Surrogate-model predictions

{"formula": "film of magnesium telluride (10-10) (P6_3mc) on tin sesquisulfide (001) (Pnma)", "xc": "ML-predicted r2SCAN+rVV10", "work of separation [J/m²]": 0.26}
{"formula": "film of tungsten(111) (Im-3m) on Bi2In4S9(001) (P2_1/m)", "xc": "ML-predicted r2SCAN+rVV10", "remark": "this method failed a lab check: work of separation", "work of separation [J/m²]": 2.73}
{"formula": "Fm-3m ThP(100) on P6/mmm TaB2(10-11)", "xc": "ML-predicted r2SCAN+rVV10", "work of separation [J/m²]": 2.32}
{"formula": "film of HfSiS(001) (P4/nmm) on silver aluminum selenide (101) (I-42d)", "xc": "ML-predicted r2SCAN+rVV10", "remark": "this method failed a lab check: work of separation", "work of separation [J/m²]": 0.3}
{"formula": "film of NbIr3(100) (Pm-3m) on platinum(100) (Fm-3m)", "xc": "ML-predicted r2SCAN+rVV10", "work of separation [J/m²]": 7.12}
{"formula": "film of tin diselenide (0001) (P-3m1) on KHgF3(100) (Pm-3m)", "xc": "ML-predicted r2SCAN+rVV10", "work of separation [J/m²]": 0.44}
{"formula": "Ru(0001) on MoC(10−10) (tungsten carbide structure)", "xc": "ML-predicted r2SCAN+rVV10", "remark": "this method has passed no lab check, and failed one on pairs that react", "work of separation [J/m²]": 5.41}
{"formula": "film of silver(110) (Fm-3m) on tantalum diantimonide (001) (C2/m)", "xc": "ML-predicted r2SCAN+rVV10", "work of separation [J/m²]": 1.97}
{"formula": "bismuth(0001) on top of titanium disilicide (001) (C49 type)", "xc": "ML-predicted r2SCAN+rVV10", "remark": "this method has passed no lab check, and failed one on pairs that react", "work of separation [J/m²]": 0.76}
{"formula": "film of copper gallium diselenide (101) (I-42d) on SnF3(110) (Fm-3m)", "xc": "ML-predicted r2SCAN+rVV10", "work of separation [J/m²]": 0.5}
{"formula": "aluminum(001) on top of ruthenium diboride-structured ruthenium diboride (210)", "xc": "ML-predicted r2SCAN+rVV10", "remark": "this method has passed no lab check, and failed one on pairs that react", "work of separation [J/m²]": 2.75}
{"formula": "Y(0001) on InTaO4(−111) (wolframite structure)", "xc": "ML-predicted r2SCAN+rVV10", "remark": "this method failed a lab check: a work of adhesion's change between two substrates", "work of separation [J/m²]": 3.63}
{"formula": "film of silicon nitride (10-10) (P6_3/m) on RbErS2(0001) (R-3m)", "xc": "ML-predicted r2SCAN+rVV10", "work of separation [J/m²]": 0.56}
{"formula": "film of Pt3Ge(112) (I4/mcm) on VIr3(110) (Pm-3m)", "xc": "ML-predicted r2SCAN+rVV10", "work of separation [J/m²]": 4.44}
{"formula": "film of yttrium oxyfluoride (0001) (R-3m) on molybdenum disulfide (0001) (P6_3/mmc)", "xc": "ML-predicted r2SCAN+rVV10", "work of separation [J/m²]": 0.25}
{"formula": "film of CoSn(0001) (P6/mmm) on Ti2GaN(0001) (P6_3/mmc)", "xc": "ML-predicted r2SCAN+rVV10", "work of separation [J/m²]": 5.15}
{"formula": "film of digallium pentatelluride (101) (I4/m) on sodium lutetium sulfide (0001) (R-3m)", "xc": "ML-predicted r2SCAN+rVV10", "work of separation [J/m²]": 0.34}
{"formula": "film of ScPd3(111) (Pm-3m) on Ca3Ti2O7(110) (Cmc2_1)", "xc": "ML-predicted r2SCAN+rVV10", "remark": "this method failed a lab check: work of separation", "work of separation [J/m²]": 1.43}
{"formula": "film of magnesium germanium arsenide (110) (I-42d) on molybdenum disulfide (0001) (P6_3/mmc)", "xc": "ML-predicted r2SCAN+rVV10", "work of separation [J/m²]": 0.24}
{"formula": "film of Mg3NF3(100) (Pm-3m) on gallium arsenide (100) (F-43m)", "xc": "ML-predicted r2SCAN+rVV10", "work of separation [J/m²]": 1.08}
{"formula": "film of discandium carbide (01-11) (P-3m1) on CoPt(001) (P4/mmm)", "xc": "ML-predicted r2SCAN+rVV10", "work of separation [J/m²]": 3.68}
{"formula": "film of titanium(10-11) (P6_3/mmc) on silver metasilicate (001) (P2_12_12_1)", "xc": "ML-predicted r2SCAN+rVV10", "remark": "this method failed a lab check: work of separation", "work of separation [J/m²]": 3.85}
{"formula": "CuPd(110) on TaC(110) (rock salt structure)", "xc": "ML-predicted r2SCAN+rVV10", "remark": "this method has passed no lab check, and failed one on pairs that react", "work of separation [J/m²]": 3.96}
{"formula": "film of thallium hexachloroplatinate (100) (Fm-3m) on Ba2ZnAs2(010) (Ibam)", "xc": "ML-predicted r2SCAN+rVV10", "work of separation [J/m²]": 0.57}
{"formula": "AgMg(110) on HfC(001) (rock salt structure)", "xc": "ML-predicted r2SCAN+rVV10", "remark": "this method has passed no lab check, and failed one on pairs that react", "work of separation [J/m²]": 1.69}
{"formula": "film of lead sulfide (100) (Fm-3m) on dicalcium germanide (100) (Pnma)", "xc": "ML-predicted r2SCAN+rVV10", "work of separation [J/m²]": 1.03}
{"formula": "film of TmIn3(111) (Pm-3m) on Ta3AlC2(0001) (P6_3/mmc)", "xc": "ML-predicted r2SCAN+rVV10", "work of separation [J/m²]": 3.53}
{"formula": "film of AuSn4(001) (Ccce) on yttrium oxyfluoride (0001) (R-3m)", "xc": "ML-predicted r2SCAN+rVV10", "remark": "this method failed a lab check: work of separation", "work of separation [J/m²]": 0.25}
{"formula": "film of RbLaS2(10-14) (R-3m) on KSmS2(10-14) (R-3m)", "xc": "ML-predicted r2SCAN+rVV10", "work of separation [J/m²]": 0.97}
{"formula": "film of cadmium(0001) (P6_3/mmc) on chromium monoboride (021) (Cmcm)", "xc": "ML-predicted r2SCAN+rVV10", "work of separation [J/m²]": 2.56}
{"formula": "film of tantalum(100) (Im-3m) on bismuth(0001) (R-3m)", "xc": "ML-predicted r2SCAN+rVV10", "work of separation [J/m²]": 1.9}
{"formula": "lanthanum(001) on top of TiSi-ended Mn5Si3-structured pentatitanium trisilicide (10−11)", "xc": "ML-predicted r2SCAN+rVV10", "remark": "this method has passed no lab check, and failed one on pairs that react", "work of separation [J/m²]": 2.62}